Estimates, from a fitted model

Columns: ML-estimated Poissons ratio; ML-estimated coefficient of thermal expansion [ppm/°C]; ML-estimated volume per atom [Å³]; ML-estimated heat conductivity [W/(m K)]
NbGa<sub>2</sub> is 0.25 11 16.4 15.7
Ir<sub>4</sub>Rh is 0.25 6.8 14.0 127
Rb<sub>3</sub>TmH<sub>6</sub> is 0.22 24 20 1.91
Bi<sub>0.32</sub>Sb<sub>1.68</sub>Te<sub>3</sub> is 0.27 17 32 1.17
Li<sub>3</sub>Eu<sub>2</sub>Sb<sub>3</sub>O<sub>12</sub> is 0.27 10 11.8 4.44
Sc<sub>6</sub>N<sub>5</sub> is 0.21 9 12.3 31.1
TlAsI4 is 0.29 30 39 0.400
Ba<sub>0.92</sub>Ni<sub>4</sub>Sb<sub>3.34</sub>Sn<sub>8.66</sub> (Im-3) is 0.28 14 23 19.0
Nb<sub>3.96</sub>Ge<sub>0.04</sub> is 0.40 7.5 18.1 40.7
Ca<sub>2</sub>MoH<sub>4</sub>SeO<sub>10</sub> is 0.31 17 11.6 1.61
MgSn<sub>4</sub> is 0.32 20 26 29.7
ZrTiNO (Fm-3m) is 0.27 9 11.1 16.4
ZrN<sub>0.2805</sub>C<sub>0.6545</sub> is 0.19 7.3 12.9 39.2
CrGaO<sub>3</sub> (Pnma) is 0.29 8 9.5 6.2
ScHf3N4 is 0.24 7.6 11.5 61
Ti<sub>3</sub>AlTeC is 0.22 10 15.9 12.5
Mo<sub>1.56</sub>Ir<sub>2.44</sub> is 0.26 6.3 14.5 35.1
MgCr12 is 0.27 9 12.6 21.7
SrBaSi is 0.26 16 36 0.97
Cd<sub>3</sub>Sb<sub>1.96</sub>Te<sub>0.04</sub> (P-3m1) is 0.37 20 28 0.88
NaCaSmRuF10 is 0.32 15 13.8 1.19
Ce<sub>3</sub>AlC<sub>2</sub> (P6<sub>3</sub>/mmc) is 0.26 9 22 2.70
PdNiSi is 0.34 13 12.5 19.9
FI is 0.26 42 25 1.21